Properties predicted by machine learning for known or invented materials.

ML-r2SCAN predicts that a tetragonal Li2YScSe4(101) slab in I-42m has a specific surface energy of 0.50 J/m^2.